However they are worded, all statements below give machine-learned estimates of the named method's results, not calculations or measurements. Some random noise has been added.

Property: segregation energy; system: an interface between YRh2 and Si(001) containing an extra Hf atom between lattice sites (remark: an idealized interface); surrogate r2SCAN meta-GGA value: -2.6 eV.
Surrogate r2SCAN meta-GGA predicts the minimum segregation energy (interface minus semiconductor interior, at the most favourable site) for AuSn on Si(001) with a substitutional In atom at the interface (remark: an idealized interface) to be -1.60 eV.
We consider the Pd interstitial at the boundary between Si(110) and a film of Sr5Ge3 (remark: an idealized interface), for which the surrogate r2SCAN meta-GGA dopant segregation energy is -2.2 eV.
What does surrogate r2SCAN meta-GGA give for the bulk-to-interface segregation energy of Te at a site normally held by Si at an interface site in the Cr/SiGe(001) stack (remark: an idealized interface)? -1.47 eV.
For the bulk-to-interface segregation energy of substitutional N on the Si site at the interface that Si(001) forms with ScZn (remark: an idealized interface), surrogate r2SCAN meta-GGA yields about -3.86 eV.
The surrogate r2SCAN meta-GGA data give the segregation energy per dopant atom for the B_i defect at the interface between Zr3Si2 and Ge(111) (remark: an idealized interface) as -3.77 eV.
Checked the surrogate r2SCAN meta-GGA minimum segregation energy (interface minus semiconductor interior, at the most favourable site) for Be at a site normally held by Si sitting between the AuSn film and the Si(110) surface (remark: an idealized interface) and got -0.8 eV.
We report the surrogate r2SCAN meta-GGA minimum segregation energy (interface minus semiconductor interior, at the most favourable site) for an extra Cr atom between lattice sites at an interface site in the ReSi/Si(111) stack (remark: an idealized interface) as about -1.8 eV.
Question: For a single F interstitial at the interface between a-Sc0.9Si0.1O1.55 and Ge(001) (remark: an idealized interface; a learned potential made the glass), what is the energy of segregation (dopant at the optimal interface site minus dopant in the semiconductor) in surrogate r2SCAN meta-GGA? Answer: about -0.77 eV.
